Rough figures, taken from calculations and perturbed at random.

Turning to vacancy-assisted diffusion of substitutional Mn on Ni sites in NiSi (Pnma, orthorhombic), the approximate r²SCAN highest saddle-point energy for solute jumps amounts to 1.80 eV.
Our approximate r²SCAN estimate of the highest saddle-point energy for solute jumps for vacancy-assisted diffusion of substitutional Zr on Mo sites in Mo (Im-3m, bcc) is about 0.90 eV.
The approximate r²SCAN highest saddle-point energy for solute jumps for B migration by the vacancy mechanism in SiC (P63mc, 4H, on C's site, paired with a vacancy of C, charge +1) is about 4.08 eV.
Turning to vacancy-assisted diffusion of substitutional Ru on Ni sites in NiSi (Pnma, orthorhombic), the approximate r²SCAN highest saddle-point energy for solute jumps amounts to 3.2 eV.
Here the highest saddle-point energy for solute jumps for vacancy-assisted diffusion of substitutional Mg on Sn sites in SnO2 (P42/mnm, rutile, q = -6) (remark: r2SCAN's barrier changed by -0.51 eV from the smaller supercell to the larger, so it may not be converged in the cell's size; The guest and the vacancy have formal charges of one sign, so they may repel, and be kept together only by the definition; In r2SCAN a form with the empty site further from the guest, or the host further rearranged, lies up to 1.0 eV below the lowest compact form; In r2SCAN, at the lowest form, a mostly filled level lies 0.35 eV above the host's conduction edge, so with that method's gap the defect may not hold this charge there) is given by approximate r²SCAN as 2.14 eV.
Density functional theory with approximate HSE06 puts the highest saddle-point energy for solute jumps for vacancy-assisted diffusion of substitutional S on O sites in ZnO (P63mc, wurtzite, q = +2) at about 0.9 eV.
The highest saddle-point energy for solute jumps obtained with approximate HSE06 for vacancy-assisted diffusion of substitutional Ge on Ga sites in Ga2O3 (C2/m, β-phase, q = -2) is 2.9 eV.
The approximate r²SCAN functional places the highest saddle-point energy for solute jumps for vacancy-assisted diffusion of substitutional Cu on Ti sites in TiN (Fm-3m, rock-salt) at about 0.03 eV.
The highest saddle-point energy for solute jumps that approximate HSE06 assigns to Zr migration by the vacancy mechanism in TiO2 (I41/amd, anatase, on Ti's site, paired with a vacancy of Ti, charge -4) (remark: The r2SCAN search in 96 sites also met a path whose top is at only about 2.0 eV) is 3.1 eV.
Method: approximate r²SCAN; property: highest saddle-point energy for solute jumps; structure: vacancy-assisted diffusion of substitutional P on N sites in GaN (P63mc, wurtzite, q = +1); value: about 3.8 eV.
The table lists the approximate HSE06 highest saddle-point energy for solute jumps for vacancy-assisted diffusion of substitutional Zn on Al sites in AlN (P63mc, wurtzite, q = -4) (remark: The guest and the vacancy have formal charges of one sign, so they may repel, and be kept together only by the definition) as 1.52 eV.
With approximate r²SCAN, the highest saddle-point energy for solute jumps for vacancy-assisted diffusion of substitutional In on Ca sites in CaF2 (Fm-3m, fluorite-type, q = -1) is about 2.16 eV.
With the approximate HSE06 functional, the highest saddle-point energy for solute jumps for vacancy-assisted diffusion of substitutional Mg on Ga sites in GaAs (F-43m, zinc-blende, q = -4) (remark: The guest and the vacancy have formal charges of one sign, so they may repel, and be kept together only by the definition; In r2SCAN a form with the empty site further from the guest, or the host further rearranged, lies up to 0.2 eV below the lowest compact form; The r2SCAN search in 216 sites also met a path whose top is at only about 1.8 eV) works out to about 0.7 eV.
Density functional theory with approximate HSE06 puts the highest saddle-point energy for solute jumps for vacancy-assisted diffusion of substitutional Al on Zn sites in ZnSe (F-43m, zinc-blende, q = -1) at about 1.57 eV.
